Machine-learning estimates for materials that may not exist (not calculations).

[ML-r2SCAN meta-GGA] ZrRuGe2 (P-1): 33 component of the elastic stiffness tensor in Voigt notation = 244 GPa
[ML-r2SCAN meta-GGA] Zr3AuZn2 (P4/mmm): 33 component of the elastic stiffness tensor in Voigt notation = 145 GPa